Estimates, from a fitted model

Each compound, then its ML-estimated cell parameter c [Å]
Cu9 Li2 Yb1 (P6₃/mmc, No. 194) 8.8
Cd₀.₅₃Ni₀.₄₇S (P6₃mc, No. 186) 9.3
Ba3Ta2Zn0.22Cd0.78O9 (P-3m1) 7.5
Gd₀.₁₇Y₀.₈₃MgPt (P6̄2m, No. 189) 5.2
Na2Zr3OCl12 (R-3m) 22.0
Ca3Al2O13 (R-3m) 12.8
As2 Ba3 La2 O5 Sc2 (I4/mmm, No. 139) 17.2
As1 Nd1 Ni1 O1 (P4/nmm, No. 129) 8.3
Al2 Cl1 O4 Sc1 (P4/mmm, No. 123) 10.1
Rb2Sn(HO)6 (R-3) 9.9
Au7 Ga3 Sr3 (P6₃/m, No. 176) 7.4
Nb0.71V0.29B2 (P6/mmm) 3.63
K₀.₉₈Fe₀.₆₂Co₀.₃₈O₂ (R3̄m, No. 166) 14.5
Fe₀.₇Co₀.₃Sb₂O₄ (P4₂/mbc, No. 135) 6.6
Fe1 Hf1 N2 (P6₃/mmc, No. 194) 7.9
Nd1 O1 Sb1 Sr1 (P4/nmm, No. 129) 14.3
Mo1 Rh1 Sb1 (P6₃/mmc, No. 194) 6.5
Br1 Ca1 Cd1 P1 (P4/nmm, No. 129) 16.6
Zr₂Al₀.₁₅Sn₀.₈₅C (P6₃/mmc, No. 194) 17.5
Cr2(ZrN2)3 (R-3c) 13.1
Cd1 Na4 P2 (R3̄m, No. 166) 27.3
Co1 O1 Sb1 Sr1 (P4/nmm, No. 129) 9.3
Co3NiNb1.2Ta0.8O9 (P-3c1) 12.9
Ba1 Mn2 O8 Ta2 (I4₁cd, No. 110) 15.1